ML estimates for possibly hypothetical materials (not first-principles results)

Formula & Space group & System & Functional & Remark & Result \\
\hline
Au2 O11 Se4 & C2/c & hydrogen interstitial defect (H_i) & ML-hybrid DFT (HSE06) & further charges may be stable & donor level (0/+) above Ev 2.15 eV \\
Ba9 Lu3 N1 O1 & Imm2 & - & ML-DFT (r2SCAN) & - & predicted band gap 0.00 eV \\
a-P20Te80 & - & - & ML-r2SCAN+rVV10 & a learned potential made the glass & mass density (ρ) 5.32 g/cc \\
In0.875Ga0.125As/In0.3125Al0.6875As, strained to InAs0.6875P0.3125 (001) & - & - & ML-HSE06 + spin-orbit coupling & this method failed a lab check & valence-band offset (first layer minus the second layer) 0.17 eV \\
a-ZrO2–Ta2O5–SrO (88.5 mol% ZrO2, 4.2 mol% Ta2O5, 7.3 mol% SrO) & - & - & ML-DFT (r2SCAN) & a learned potential made the glass & static relative permittivity εr 22.8 \\
Ca2Al3Cr2CoCuF18 & P312 & - & ML-r2SCAN+U & - & electron band mass 26.2 m_e \\
amorphous Si71P17La6Co6 oxide & - & - & ML-r2SCAN+rVV10 & a learned potential made the glass & ΔE_form -2.86 eV per atom \\
a-SrTiO3/SiGe interface & - & - & ML-r2SCAN with hybrid band edges & a learned potential made the glass; this method failed a lab check & conduction band offset (CBO, the insulator relative to the semiconductor) 1.67 eV \\
amorphous Al80Ni14Si6 oxide & - & - & ML-DFT (r2SCAN) & a learned potential made the glass & static relative permittivity εr 8.7 \\
Fe8 Ge13 Si3 Zr6 & P63/mmc & Ge_Si + Si_Ge antisite pair, charge: 0 & ML-DFT (r2SCAN) & - & energy cost of swapping two nearby atoms 0.10 eV \\
a-TiO2–La2O3–ZrO2 (87.1 mol% TiO2, 7.5 mol% La2O3, 5.4 mol% ZrO2) & - & - & ML-r2SCAN with HSE06's shift & a learned potential made the glass; this method failed a lab check & predicted E_Tauc 4.13 eV \\
Na8 O6 Pb1 & R-3 & oxygen vacancy diffusion, ion charge: -2, path: the easiest & ML-r2SCAN on a learned potential's paths & - & migration energy ΔEm 1.15 eV \\